# Estimates from a network trained on simulations for possibly hypothetical materials

With ML-DFT-r2SCAN, we obtain for Cl₃CaTa₂W₂O₁₂ in Pn3̄m, no. 224 an incompressibility of 162 GPa. Calculations on Ga₄Nb₃O₆ in P6̄m2, no. 187 with ML-r2SCAN+rVV10 yield an incompressibility of 144 GPa. With ML-DFT-r2SCAN, we obtain for ordered MnSi₁.₂₅Ge₀.₇₅ in P4mm, no. 99 an incompressibility of 175 GPa. With ML-r2SCAN+rVV10, we obtain for ordered Mg₀.₅Zn₀.₅As in P2₁/c, no. 14 an incompressibility of 62 GPa.